Estimated by a model fitted to DFT

- InGaZnO$_4$ (IGZO) (P2/m), $\mathrm{Ga_{Zn}}$-$\mathrm{Mg_{Ga}}$ pair, ordered alloy phase: ML-predicted hybrid DFT (HSE06) binding energy (neutral pair from neutral constituents, positive = bound) 3 eV
- 2H-tungsten diselenide, $\mathrm{F_{Se}}$-$\mathrm{Ti_{W}}$ pair: ML-hybrid DFT (HSE06) binding energy ($\mathrm{F_{Se}}^{•}$ + $\mathrm{Ti_{W}}$′′ → ($\mathrm{F_{Se}}$–$\mathrm{Ti_{W}}$)′, positive = bound) 1.65 eV